Machine-learning estimates, not calculations

crystal & theory & remark & work of separation [J/m²] \\
\hline
Fm-3m AcH2(111) on Fm-3m Au(110) & ML-r2SCAN+rVV10 & - & 2.36 \\
I4/mmm HfH2(112) on Fm-3m PbF2(111) & ML-r2SCAN+rVV10 & this method failed a lab check: work of separation & 1.22 \\
rhombohedral As(0001) on top of hexagonal LiO(10-10) & ML-r2SCAN+rVV10 & this method failed a lab check: work of separation & 0.3 \\
MoSi2-type TaNi2(110) on top of cubic La(100) & ML-r2SCAN+rVV10 & - & 3.08 \\
Pt(111) on TiAl-ended Ti3AlC(001) (antiperovskite structure) & ML-r2SCAN+rVV10 & this method has passed no lab check, and failed one on pairs that react & 5.14 \\
Zn(0001) on Pb-ended PbTiO3(100) (tetragonal perovskite structure) & ML-r2SCAN+rVV10 & this method failed a lab check: a work of adhesion's change between two substrates & 0.5 \\
Im-3m Na(110) on P21/m TaS3(10-1) & ML-r2SCAN+rVV10 & - & 1.02 \\
Fm-3m LaN(100) on P-43m Cu3NbS4(100) & ML-r2SCAN+rVV10 & - & 1.33 \\
MoSi2-type OsAl2(001) on top of trigonal PtS2(0001) & ML-r2SCAN+rVV10 & - & 1.57 \\
tetragonal WB(001) on top of bcc Na(110) & ML-r2SCAN+rVV10 & - & 1.63 \\
Pu2C3-type Y2C3(100) on top of tetragonal PbClF(001) & ML-r2SCAN+rVV10 & this method failed a lab check: work of separation & 1.27 \\
tetragonal La2O2Te(103) on top of tetragonal CdAs2(100) & ML-r2SCAN+rVV10 & - & 0.67 \\
hexagonal TaSi2(0001) on top of hcp Er(0001) & ML-r2SCAN+rVV10 & - & 3.47 \\
Pm-3m Ba3SnO(100) on Fm-3m LaMg3(100) & ML-r2SCAN+rVV10 & - & 1.44 \\
tetragonal BaNb4O6(001) on top of orthorhombic Sr3P4(100) & ML-r2SCAN+rVV10 & this method failed a lab check: work of separation & 0.73 \\
P63/mmc Ru(10-11) on Pm-3m LuPd(110) & ML-r2SCAN+rVV10 & - & 4.08 \\
Ru(0001) on a Mo-terminated Mo3Si(001) substrate & ML-r2SCAN+rVV10 & this method has passed no lab check, and failed one on pairs that react & 4.43 \\
hexagonal TaB2(10-12) on top of fcc Rh(110) & ML-r2SCAN+rVV10 & - & 5.01 \\
orthorhombic Bi2TeO6(110) on top of α-B6O(10-11) & ML-r2SCAN+rVV10 & - & 3.66 \\
Im-3m Li(100) on Fm-3m Ir(100) & ML-r2SCAN+rVV10 & - & 3.84 \\
P63/mmc Cd(0001) on P63mc InN(10-10) & ML-r2SCAN+rVV10 & this method failed a lab check: work of separation & 1.27 \\
Pm-3m RuAl(110) on I4/mcm Ta2Ni(211) & ML-r2SCAN+rVV10 & - & 5.22 \\
tetragonal NbPd3(101) on top of orthorhombic LaCrO3(110) & ML-r2SCAN+rVV10 & this method failed a lab check: work of separation & 2.77 \\
Pb(001) on a LiCl(110) substrate & ML-r2SCAN+rVV10 & this method failed a lab check: a work of adhesion's change between two substrates & 0.27 \\